Wherever a method is named below, the value is a machine-learned estimate of what it would give, not a calculation or measurement. Some random noise has been added.

Method: surrogate DFT-r2SCAN; property: best-site segregation energy; structure: a single Pt interstitial sitting between the Y3Au2 film and the Si(001) surface (remark: an idealized interface); value: -2.37 eV.
In this work, the segregation energy (dopant energy at the best interface site minus that inside the semiconductor) for the Sn_Ge substitutional defect at an interface site in the MoSi2/Ge(111) stack (remark: an idealized interface) at the surrogate DFT-r2SCAN level is about 0.1 eV.
Here the pairing energy for neutral pair from neutral constituents (energy released on pairing) for Na_Al–Ti_i in zinc-blende AlAs is given by surrogate DFT-HSE06 as about 3.2 eV.
Surrogate DFT-r2SCAN | a layer of TiN(001) on a substrate of HfO2(111) (baddeleyite structure) with S at a dose of 9.2e14 cm^-2 sandwiched between them (remark: not checked against measurements) | relaxed work of separation (cost per unit area of detaching the film, with the impurity on the more favourable face) | 0.1 J/m2
For a system consisting of the Sb(0001)/LaPO4(010) (monazite type) interface with 2.3 atoms of Cr per square nanometre (remark: this method failed a lab check: a work of adhesion's change between two substrates), the surrogate r2SCAN+rVV10 relaxed adhesion energy (work per area to split the interface, minimized over which surface keeps the impurity) is about 0.4 J/m2.
[surrogate DFT-r2SCAN] The minimum segregation energy (interface minus semiconductor interior, at the most favourable site) for interstitial N at the SiGe(110) face beneath a layer of Ca5Ge3 (remark: an idealized interface) is about -1.91 eV.
